Formula; Symmetry; Theory; Young's modulus E [GPa]
VPtSi; Pnma; ML-DFT (r2SCAN); 248
HgSnAs2; R-3m; ML-r2SCAN+rVV10; 66